{"compound": "orthorhombic In3AsP3H3", "space_group": "Cmc2_1, no. 36", "method": "ML-HSEsol", "εs": 10.4}
{"compound": "amorphous Fe83Sc17", "method": "ML-r2SCAN meta-GGA", "remark": "a learned potential made the glass", "formation energy per atom (E_form) [eV per atom]": 0.06}
{"compound": "LaCuW2O8", "space_group": "P-1", "system": "N on O's site", "method": "an ML model of the study of a defect (r2SCAN, against HSE06's band edges, with one trapped carrier's self-interaction removed)", "remark": "further charges may be stable", "mid-gap defect formation energy in the most favourable chemical-potential limit [eV]": 2.47}
{"compound": "non-crystalline 46.3Bi2O3–38.9Ta2O5–14.8TiO2 (mol%)", "method": "ML-r2SCAN meta-GGA", "remark": "a learned potential made the glass", "static dielectric constant": 26.0}